Formula & Space group & System & Functional & Remark & Result \\
\hline
orthorhombic Ti$_2$Bi$_2$O$_7$ & Ima2, No. 46 & (411) surface plane & ML-r2SCAN+rVV10 & - & γ$_{surf}$ 1.08 J m-2 \\
film of titanium(10$\bar{1}$0) [P6$_3$/mmc] on strontium dialuminate (001) [C2/c] & - & - & ML-r2SCAN+rVV10 with HSE06 band edges & this method failed a lab check & Schottky barrier Φ$_n$ 1.20 eV \\
non-crystalline (SrO)$_{0.582}$(Al$_2$O$_3$)$_{0.266}$(SiO$_2$)$_{0.152}$ & - & - & ML-r²SCAN & a learned potential made the glass & estimated band gap E$_g$ including band-tail states 3.83 eV \\
orthorhombic Mn$_3$Nb$_7$InGaTe$_5$ & Imm2, No. 44 & - & ML-r²SCAN & - & modulus of elasticity in shear 46.3 GPa \\
triclinic ZnGa$_2$O$_2$S$_2$ & P1, No. 1 & - & ML-r²SCAN & - & static k value 8.9 \\
orthorhombic AgAuF$_4$ & Fddd, No. 70 & - & ML-r²SCAN & without LO-TO splitting & top zone-centre optical mode 555 1/cm \\
tetragonal BaNiGeO$_4$ & P4$_1$22, No. 91 & neutral oxygen-site vacancy (VO), O-rich & ML-r2SCAN+U & - & formation energy 4.17 eV \\
R-3m RbLaSe2(0001) on Pnma YAlO3(110) & - & - & ML-r2SCAN+rVV10 & this method failed a lab check & separation work 0.35 J m-2 \\
triclinic HgC$_{12}$Ru$_6$H$_8$Pb$_2$ & P$\bar{1}$, No. 2 & - & ML-r2SCAN+rVV10 & - & modulus of elasticity in shear 34.1 GPa \\
orthorhombic Zr$_{21}$BeFe$_2$IrPt$_7$ & Amm2, No. 38 & - & ML-r²SCAN & - & formation enthalpy -0.61 eV/atom \\
CaMn3O4 & Pmm2 & - & ML-r2SCAN+U & - & formation enthalpy -2.25 eV/atom \\
tetragonal GdRu$_2$Ge$_2$ & I4/mmm, No. 139 & - & ML-r²SCAN & - & plasma frequency 4.30 eV \\
monoclinic RbCuHfTe$_3$ & P2$_1$/m, No. 11 & - & ML-r2SCAN+rVV10 & - & bulk elastic modulus 28.3 GPa \\
non-crystalline (ZnO)$_{0.521}$(Ga$_2$O$_3$)$_{0.183}$(SnO$_2$)$_{0.296}$ & - & - & ML-r²SCAN & a learned potential made the glass & static dielectric constant 13.4 \\
film of dimolybdenum nitride (001) [I4$_1$/amd] on potassium hydride (110) [Fm$\bar{3}$m] & - & - & ML-r2SCAN+rVV10 with HSE06 band edges & this method failed a lab check & Schottky barrier Φ$_n$ 0.75 eV \\
trigonal Y$_2$O$_2$(O$_2$) & P$\bar{3}$m1, No. 164 & oxygen-site vacancy (VO) & ML-r2SCAN with HSE06 band edges & further charges may be stable & (0/-) charge transition level above the VBM 2.53 eV \\
monoclinic Pu$_2$PdSn$_3$ & Cm, No. 8 & - & ML-r²SCAN & - & bulk elastic modulus 68 GPa \\
LiPt5Cu3 & Pmmm & - & ML-r2SCAN, quasi-harmonic to first order & - & r²SCAN orientation-averaged coefficient of linear thermal expansion at room temperature 11.4 ×10⁻⁶ K⁻¹ \\
sodium magnesium fluoride (010) [Pnma] on top of holmium oxide (110) [Ia$\bar{3}$] & - & - & ML-r2SCAN+rVV10 with HSE06 band edges & 4f levels left out & ΔE$_v$ (NaMgF$_3$ relative to Ho$_2$O$_3$) -3.13 eV \\
ZrPd$_3$/cadmium telluride (001) interface & - & - & ML-r²SCAN & - & interfacial energy 0.95 J m-2 \\
Ga$_{0.125}$In$_{0.875}$As–In$_{0.4375}$Al$_{0.5625}$As$_{0.4375}$Sb$_{0.5625}$ heterointerface on In$_{0.75}$Ga$_{0.25}$As(001) & - & - & ML-HSE06 + SOC & this method failed a lab check & ΔE$_v$ (In$_{0.875}$Ga$_{0.125}$As relative to In$_{0.4375}$Al$_{0.5625}$As$_{0.4375}$Sb$_{0.5625}$) -0.26 eV \\
Hf2Ti5Al2Ga2Ge6 & R-3m & (10-14) surface & ML-RPBE & - & *CH$_3$ adsorption energy ΔE from RPBE 0.22 eV \\
orthorhombic YMo$_6$Ge$_6$ & Amm2, No. 38 & Mo–Ge antisite pair, charge: 0 & ML-r²SCAN & - & energy required to interchange two atoms on nearby lattice sites 2.53 eV \\
orthorhombic Ta$_4$Fe$_8$Ni$_2$RuW$_3$ & Cmmm, No. 65 & - & ML-r²SCAN & - & plasma frequency 2.82 eV \\
Li2TaO3 & P21/m & - & ML-r²SCAN & - & effective hole mass 1.68 m0 \\
hexagonal Ti$_5$W$_4$Al$_2$B$_4$C$_5$ & P6$_3$/mmc, No. 194 & (10$\bar{1}$0) surface plane & ML-r²SCAN & - & E$_{vac}$ − E$_F$ 4.12 eV \\
film of lanthanum(001) on polar orthorhombic hafnia-type zirconia(100) & - & - & ML-r2SCAN+rVV10 & this method failed a lab check & ideal work of separation (W$_{sep}$) 1.93 J m-2 \\
HfZr15O32 & P1 & - & ML-r2SCAN+U & - & m$_e$* 3.3 m0 \\
amorphous yttrium nitride in contact with germanium & - & - & ML-r2SCAN with hybrid band edges & a learned potential made the glass; this method failed a lab check & electron barrier height 0.78 eV \\
monoclinic TlIF$_2$ & C2/m, No. 12 & - & ML-HSE & - & estimated energy gap 2.49 eV \\
Co with V in solid solution (600 K) & - & - & ML-r²SCAN & - & ΔG$_{seg}$ at grain boundaries -0.18 eV \\
amorphous Ge34B11Se30S25 & - & - & ML-r2SCAN+rVV10 & a learned potential made the glass & energy of formation ΔE$_f$ -0.25 eV/atom \\